Rough figures, taken from calculations and perturbed at random

Crystal	Space group	System	Functional	Remark	Result
alpha-Al2O3	R-3c	C-on-Al substitution in the first coordination shell of Y occupying one Al site	approximate HSE06	-	complex binding energy, C_Al(0) + Y_Al(0) → C_Al–Y_Al(0) 0.4 eV
monoclinic Ga2O3	-	aluminum at a gallium site paired with a lithium atom occupying a gallium site	approximate HSE06	-	complex binding energy for total charge +1 -0.15 eV
2H-AlN	-	Hf on Al's site next to Sc on Al's site	approximate HSE06	-	energy lowering upon pairing, Hf_Al(+1) + Sc_Al(0) → Hf_Al–Sc_Al(+1) -0.05 eV
silicon	-	Au replacing a Si atom next to a Li_i interstitial	approximate HSE06	-	binding energy of the pair in charge state +1 0.94 eV
monoclinic HfO2	-	carbon in place of one oxygen atom paired with a vacancy on the oxygen site	approximate HSE06	-	binding energy of the complex formed via C_O(-2) + v_O(+1) → C_O–v_O(-1) 1.24 eV
zinc-blende GaAs	-	N_As-N_As complex	approximate HSE06	-	defect-pair binding energy for N_As(0) + N_As(0) → N_As–N_As(0) -0.52 eV
monoclinic ZrO2	-	nearest-neighbour pair of the La_Zr substitutional defect and Ga on the Zr sublattice	approximate HSE06	the host may rearrange around Ga_Zr–La_Zr(0)	fixed-charge binding energy (q = 0) 1.44 eV
4H-SiC	-	B on C's site next to Mg on Si's site	approximate HSE06	B_C–Mg_Si can rearrange into a lower defect	binding energy (positive if they attract) (B_C(-1) + Mg_Si(0) → B_C–Mg_Si(-1)) 1.25 eV
wurtzite GaN	P63mc	one Be atom in an interstitial position adjacent to a single Li atom replacing Ga	approximate HSE06	Li_Ga–Be_i(0) can rearrange into a lower defect; Li_Ga–Be_i(0) is lower with its parts further apart; Li_Ga–Be_i can rearrange into a lower defect	binding energy (positive if they attract) (between neutral defects) 8.28 eV
HfZrO4	Pc	complex of silicon at a hafnium site and a hafnium vacancy, an ordered alloy	approximate HSE06	Si_Hf–v_Hf(-4) may not be converged; v_Hf can rearrange into a lower defect	energy gain upon Si_Hf(0) + v_Hf(-4) → Si_Hf–v_Hf(-4) 1.73 eV
hexagonal La2O3	-	F on the O site paired with Hf on the La site	approximate HSE06	a level of Hf_La(0) may be missing	complex binding energy for total charge +1 0.42 eV